Estimates from a network trained on simulations for materials that may not exist:

Q: What does ML-DFT-r2SCAN give for Sc2S3 (C2/c) (300 K)?
A: The lattice contribution to thermal conductivity in the isotopically pure limit is 5.2 W/(m K).

Q: What does ML-DFT-r2SCAN give for Sr2NbWN5 (Cmc2_1) (300 K)?
A: The lattice contribution to thermal conductivity in the isotopically pure limit is 4.3 W/(m K).

Task: estimate the ML-r2SCAN+rVV10 result for Cs3TaAl6Si8Sb14 (C2) (temperature: 300).
Answer: κL (avg., isotopically pure, 300 K, r2SCAN-BTE) 1.18 W/(m K)

Task: estimate the ML-r2SCAN+rVV10 result for MgBe3Zn2Te2Se4 (P21) (at 300 K).
Answer: lattice contribution to thermal conductivity in the isotopically pure limit 13.9 W/(m K)

Q: What does ML-r2SCAN+rVV10 give for Mg34HgZnSe36 (P-3m1) (temperature: 300)?
A: The κL (avg., isotopically pure, 300 K, r2SCAN-BTE) is 2.95 W/(m K).

Q: What does ML-DFT-r2SCAN give for Cu16OsMo7O32 (P1) (at 300 K)?
A: The lattice contribution to thermal conductivity in the isotopically pure limit is 0.84 W/(m K).

Q: What does ML-DFT-r2SCAN give for KSb2O4(PO4) (C2/c)?
A: The κL (avg., isotopically pure, 300 K, r2SCAN-BTE) is 2.13 W/(m K).

Q: What does ML-DFT-r2SCAN give for YGaS3 (Pnma) (300 K)?
A: The lattice contribution to thermal conductivity in the isotopically pure limit is 2.96 W/(m K).

Q: What does ML-r2SCAN+rVV10 give for Rb9AlInSb4Pb12Au5 (I222) (temperature: 300)?
A: The κL (avg., isotopically pure, 300 K, r2SCAN-BTE) is 0.273 W/(m K).

Task: estimate the ML-r2SCAN+rVV10 result for Sr2N3H (I4_1md).
Answer: κL (avg., isotopically pure, 300 K, r2SCAN-BTE) 2.42 W/(m K)

Q: What does ML-DFT-r2SCAN give for CaMgAl2Ga2O8 (Imm2) (at 300 K)?
A: The lattice contribution to thermal conductivity in the isotopically pure limit is 8.4 W/(m K).

Q: What does ML-r2SCAN+rVV10 give for MgBe3Zn3CoS8 (P1)?
A: The κL (avg., isotopically pure, 300 K, r2SCAN-BTE) is 16.5 W/(m K).